Machine-learning estimates, not calculations

{"compound": "monoclinic zirconium oxide", "space_group": "P2_1/c, #14", "system": "Zn diffusing interstitially, charge state 0", "method": "estimated r2SCAN", "migration barrier [eV]": 2.24}
{"compound": "IGZO", "space_group": "P2/m, #10", "system": "Hf_Zn–P_In, compositionally ordered alloy", "method": "ML-estimated HSE06", "binding energy of the complex (neutral pair from neutral constituents, isolated defects minus complex) [eV]": 0.45}
{"compound": "4H-silicon carbide", "space_group": "P6_3mc, #186", "system": "Al_C–Be_Si", "method": "ML-estimated HSE06", "remark": "shallow levels aren't counted", "(0/+) donor level above the valence band [eV]": 0.76}
{"compound": "zinc-blende ZnSe", "space_group": "F-43m", "system": "C on Zn's site next to P on Zn's site", "method": "ML-HSE06", "remark": "shallow levels aren't counted", "(+/3+) transition level above the valence band [eV]": 0.88}
{"compound": "theta-Al2O3", "space_group": "C2/m", "system": "Ge on Al's site next to Te on O's site", "method": "ML-HSE06", "binding energy of the complex (Ge_Al (q = +1) + Te_O (q = +1) ⇌ (Ge_Al-Te_O) (q = +2), isolated defects minus complex) [eV]": -0.29}
{"compound": "polar orthorhombic hafnium dioxide", "space_group": "Pca2_1, #29", "system": "N_O–Cu_i", "method": "surrogate HSE06", "remark": "shallow levels aren't counted", "(2+/3+) triple donor level above the valence band [eV]": 1.35}
{"compound": "β-gallia", "system": "F_O–Mo_Ga", "method": "surrogate HSE06", "binding energy of the complex (F_O (q = +1) + Mo_Ga (q = +2) ⇌ (F_O-Mo_Ga) (q = +3), isolated defects minus complex) [eV]": -0.94}
{"compound": "bixbyite yttrium(III) oxide", "space_group": "Ia-3, #206", "system": "Ga diffusing interstitially, charge state -1", "method": "ML-r2SCAN", "migration barrier [eV]": 0.94}
{"compound": "α-quartz GeO2", "space_group": "P3121", "system": "Al on Ge's site next to interstitial Li", "method": "ML-HSE06", "remark": "shallow levels aren't counted", "(0/+) donor level above the valence band [eV]": 0.69}
{"compound": "romarchite (stannous oxide)", "system": "Ti_Sn–V_O", "method": "surrogate HSE06", "binding energy of the complex (Ti_Sn (q = 0) + V_O (q = +2) ⇌ (Ti_Sn-V_O) (q = +2), isolated defects minus complex) [eV]": 0.04}
{"compound": "CuAu-type In0.5Ga0.5As", "system": "Mo_Ga–V_Ga, compositionally ordered alloy", "method": "ML-HSE06", "binding energy of the complex (Mo_Ga (q = +1) + V_Ga (q = -2) ⇌ (Mo_Ga-V_Ga) (q = -1), isolated defects minus complex) [eV]": 0.63}
{"compound": "zinc(II) oxide", "system": "Ba_Zn–Nb_Zn", "method": "surrogate HSE06", "remark": "shallow levels aren't counted", "(+/2+) double donor level above the valence band [eV]": 2.05}
{"compound": "silicon", "system": "Ag_Si–Na_i", "method": "surrogate HSE06", "binding energy of the complex (Ag_Si (q = -1) + Na_i (q = +1) ⇌ (Ag_Si-Na_i) (q = 0), isolated defects minus complex) [eV]": 0.79}
{"compound": "gallium antimonide", "system": "C_Ga–C_Sb", "method": "estimated HSE06", "binding energy of the complex (C_Ga (q = 0) + C_Sb (q = -1) ⇌ (C_Ga-C_Sb) (q = -1), isolated defects minus complex) [eV]": 0.12}
{"compound": "indium(III) phosphide", "system": "B_In–Se_P", "method": "ML-HSE06", "binding energy of the complex (B_In (q = 0) + Se_P (q = +1) ⇌ (B_In-Se_P) (q = +1), isolated defects minus complex) [eV]": 0}
{"compound": "bixbyite indium sesquioxide", "space_group": "Ia-3, #206", "system": "Cu_In–F_i", "method": "surrogate HSE06", "remark": "shallow levels aren't counted", "(-/0) acceptor level above the valence band [eV]": 1.09}
{"compound": "alpha-quartz silicon dioxide", "space_group": "P3_221, #154", "system": "B-for-Si substitution neighboring the vanadium interstitial", "method": "surrogate HSE06", "binding energy of the complex (B_Si (q = 0) + vanadium_i (q = +2) ⇌ (B_Si-vanadium_i) (q = +2), isolated defects minus complex) [eV]": 1.85}
{"compound": "ZnTe", "space_group": "F-43m", "system": "Ga migration by the vacancy mechanism, zinc-blende, on Te's site, paired with a vacancy of Te, charge +1", "method": "ML-HSE06", "migration barrier [eV]": 1.58}
{"compound": "h-BN", "space_group": "P63/mmc", "system": "Li on B's site next to interstitial O", "method": "ML-estimated HSE06", "remark": "shallow levels aren't counted", "(-/0) acceptor level above the valence band [eV]": 2}
{"compound": "gallium(III) nitride", "system": "C_Ga–F_i", "method": "ML-HSE06", "binding energy of the complex (C_Ga (q = +1) + F_i (q = +1) ⇌ (C_Ga-F_i) (q = +2), isolated defects minus complex) [eV]": 1.43}
{"compound": "rhombohedral LaAlO3", "space_group": "R-3c", "system": "C on O's site next to Hf on Al's site", "method": "surrogate HSE06", "remark": "shallow levels aren't counted", "(0/+) donor level above the valence band [eV]": 2.75}
{"compound": "aluminum nitride", "system": "B diffusing interstitially, charge state +1", "method": "ML-predicted HSE06", "migration barrier [eV]": 1.2}
{"compound": "magnesia", "system": "S_O–Sc_Mg", "method": "ML-predicted HSE06", "binding energy of the complex (S_O (q = 0) + Sc_Mg (q = +1) ⇌ (S_O-Sc_Mg) (q = +1), isolated defects minus complex) [eV]": 0.01}
{"compound": "ordered Hf0.5Zr0.5O2", "space_group": "Pc, #7", "system": "C_O–Si_Zr, compositionally ordered alloy", "method": "ML-predicted HSE06", "remark": "shallow levels aren't counted", "(+/2+) double donor level below the conduction band [eV]": 2.16}